Within ML-r²SCAN with HSE06 band edges, boron replacing carbon (B_C) in orthorhombic BaCH4 in Pnma (remark: further charges may be stable) is found to have a charge-state transition level (−1/0) referenced to the VBM of 2.05 eV.